Estimated by a model fitted to DFT

ML-predicted r2SCAN run on SiC in F-43m, vanadium migration by the interstitial mechanism, 3C, charge +1 finished: migration barrier = 2.86 eV
surrogate r2SCAN run on Al2O3 in C2/m, substitutional Re on the Al sublattice diffusing with a Al vacancy in the -1 charge state, θ-phase finished: migration energy = 3.28 eV